According to ML-r2SCAN+rVV10 with HSE06 band edges, BaCl2(101) on MgO(100) has a valence offset (film less substrate) of -1.76 eV. According to ML-DFT-r2SCAN, Li2TaNbTe4 [P-6m2, #187] (temp. 300 K) has an isotopically pure lattice thermal conductivity of 4.4 W/(m K). According to ML-r2SCAN+rVV10, P2O5(100) covered by Ti5Al2C3(0001) (remark: this method failed a lab check) has a work of separation of 2.02 J/m². At the ML-r2SCAN with HSE06 band edges level, a substitutional aluminum impurity at the magnesium site (AlMg) in AgMgAsO4 [I-4, #82] (remark: further charges may be stable) shows a transition level above valence band (+1/0) of 3.34 eV. At the ML-DFT-r2SCAN level, Mg3BiWN5 [Pm] shows an electronic permittivity of 5.65. At the ML-DFT-r2SCAN level, BaScGe4 [F-43m, #216] shows a bulk modulus of 60 GPa. According to ML-r2SCAN and r2SCAN+rVV10, W2MoSe4S2 [P3m1, #156] has a static dielectric constant of 11.5. At the ML-r2SCAN+rVV10 level, CaTi8GeSe18 [C2/m, #12] shows a bulk modulus of 32.4 GPa. At the ML-DFT-r2SCAN level, Ta6MoFe5 [Cmce, #64] shows a phonon-limited resistivity at 300 K of 35.2 μΩ cm. According to ML-r2SCAN with hybrid band edges, amorphous Ho0.6B0.4O1.09N0.27 deposited on GaN (remark: a learned potential made the glass; this method failed a lab check; 4f levels left out) has an electron barrier of 2.08 eV. At the ML-r2SCAN+rVV10 with HSE06 band edges level, LaAlO3(10−10) with a Sc(0001) overlayer shows an electron barrier of 1.02 eV. According to ML-r2SCAN+rVV10, Pm-3n Nb3Te(100) on P-3m1 La2O3(0001) (remark: this method failed a lab check) has a work of separation of 1.70 J/m².